Rough figures, taken from calculations and perturbed at random

[approximate HSE06 hybrid DFT] bixbyite In2O3, defect pair of a N-on-O substitution and a Si-on-In substitution (remark: the host may rearrange around N_O–Si_In(+2)): binding energy (positive if they attract) (N_O(+1) + Si_In(+1) → N_O–Si_In(+2)) = 0.99 eV
[approximate HSE06 hybrid DFT] corundum (Al2O3), defect pair of a Ga-on-Al substitution and a Hf-on-Al substitution: transition level above valence band (+1/-1) = 6.73 eV
[approximate HSE06 hybrid DFT] monoclinic HfO2 [P21/c], Sn on Hf's site next to W on Hf's site: binding energy (positive if they attract) (Fermi level at the host's own trapped hole's level) = 0.63 eV
[approximate HSE06 hybrid DFT] ordered Hf0.5Zr0.5O2 [Pc], defect pair of a N-on-O substitution and a W-on-Hf substitution, an ordered alloy (remark: a level of N_O–W_Hf may be missing): transition level above valence band (+3/+1) = 0.85 eV
[approximate HSE06 hybrid DFT] 4H-CSi, defect pair of a Be-on-Si substitution and a Sc-on-Si substitution (remark: Be_Si–Sc_Si can rearrange into a lower defect): binding energy (positive if they attract) (Be_Si(0) + Sc_Si(0) → Be_Si–Sc_Si(0)) = 0.67 eV
[approximate HSE06 hybrid DFT] Ge-I, defect pair of a monovacancy and a monovacancy: transition level below conduction band (-2/-3) = 0.56 eV
[approximate HSE06 hybrid DFT] cubic diamond (C), defect pair of a substitutional Sn atom and a substitutional Sn atom (remark: Sn_C–Sn_C(+2) may not be converged): binding energy (positive if they attract) (Sn_C(0) + Sn_C(0) + 2 h⁺ → Sn_C–Sn_C(+2)) = -1.49 eV
[approximate r2SCAN meta-GGA] ZnTe [F-43m], K migration by the interstitial mechanism, zinc-blende, charge +1 (remark: The lowest form's or the saddle's largest moves, in the smaller cell and then in HSE06, add up to over 0.8 Å, so HSE06's value is less sure): migration barrier (in all three dimensions) = 0.88 eV
[approximate HSE06 hybrid DFT] InGaZnO4 [P2/m], N on O's site next to interstitial H, an ordered alloy: binding energy (positive if they attract) (N_O(-1) + H_i(+1) → N_O–H_i(0)) = 1.58 eV
[approximate HSE06 hybrid DFT] hexagonal La2O3 [P-3m1], defect pair of an Al-on-La substitution and the O self-interstitial: binding energy (positive if they attract) (Fermi level at the conduction band's bottom) = 0.37 eV
[approximate HSE06 hybrid DFT] wurtzite AlN [P63mc], defect pair of a Ge-on-Al substitution and a Zr-on-Al substitution (remark: the host may rearrange around Ge_Al–Zr_Al(-2)): binding energy (positive if they attract) (Ge_Al(-1) + Zr_Al(-1) → Ge_Al–Zr_Al(-2)) = 1.79 eV
[approximate HSE06 hybrid DFT] monoclinic ZrO2 [P21/c], Ge on Zr's site next to interstitial O: binding energy (positive if they attract) (Ge_Zr(0) + O_i(+2) → Ge_Zr–O_i(+2)) = 0.54 eV